Task: estimate the ML-DFT (r2SCAN) result for NaTb(SO4)2·H2O (space group P3121) (remark: 4f levels left out).
Answer: estimated band gap 6.58 eV

Task: estimate the ML-DFT (r2SCAN) result for a neutral O vacancy (VO) in Na7O6P (space group Cm, No. 8) (O-rich).
Answer: formation energy 4.54 eV

Task: estimate the ML-hybrid DFT (HSE06) result for glassy As31Sb8Se61 (remark: a learned potential made the glass).
Answer: estimated gap without tail states 2.09 eV

Q: What does ML-r2SCAN+rVV10 with HSE06 band edges give for the cubic TmMg(111)/hexagonal AlN(11-20) interface (remark: this method failed a lab check; 4f levels left out)?
A: The electron barrier is 2.43 eV.

Task: estimate the ML-r2SCAN+rVV10 result for the GeBa6CeTe4S6(10-10) surface (space group P-3, No. 147).
Answer: ionization potential 4.04 eV

Task: estimate the ML-r2SCAN+rVV10 result for glassy Te27In6Se67 (remark: a learned potential made the glass).
Answer: formation energy 0.00 eV/atom

Task: estimate the ML model of a dielectric-dependent hybrid + spin-orbit coupling result for a KTaO3/Sr0.5Ca0.5SnO3 heterostructure, coherently strained to (001)-oriented SrHfO3 (remark: this method failed a lab check).
Answer: electron barrier from the first layer into the second 0.07 eV

Q: What does ML-RPBE give for the Ni2Co3Y(10-11) surface (space group P6/mmm, No. 191)?
A: The adsorption energy of CO by RPBE is -1.89 eV.

Q: What does ML-r2SCAN+rVV10 with HSE06 band edges give for a VS2 contact to 1L-WS2 (remark: this method failed a lab check)?
A: The electron barrier is 1.66 eV.

Q: What does ML-RPBE give for the GaCo2Mg2(103) surface (space group Immm, No. 71)?
A: The adsorption energy of Cl by RPBE is -1.58 eV.

Task: estimate the ML model of a dielectric-dependent hybrid + spin-orbit coupling result for a β-Al0.5Ga1.5O3/β-Al1.25In0.25Ga0.5O3 heterostructure, coherently strained to (010)-oriented β-Al0.75In0.25GaO3 (remark: this method failed a lab check).
Answer: hole barrier from the first layer into the second 0.22 eV

Task: estimate the ML-DFT (r2SCAN) result for Cu2Ni2TiRhSi2 (space group P-4m2, No. 115).
Answer: formation energy -0.46 eV per atom

Q: What does ML-DFT (r2SCAN) give for GaY3C3 (space group P4/mmm, No. 123)?
A: The bulk modulus is 105 GPa.

Task: estimate the ML-HSE06 + spin-orbit coupling result for an In0.0625Ga0.9375Sb/In0.25Al0.75As0.6875Sb0.3125 heterostructure, coherently strained to (001)-oriented InP (remark: this method failed a lab check).
Answer: hole barrier from the first layer into the second 0.92 eV

Task: estimate the ML-hybrid DFT (HSE06) result for HgBe3O4 (space group Pmmn, No. 59).
Answer: estimated band gap 2.56 eV

Q: What does ML-DFT (r2SCAN) give for AlAgLi2P2 (space group Cmce, No. 64)?
A: The electronic permittivity by r2SCAN is 8.5.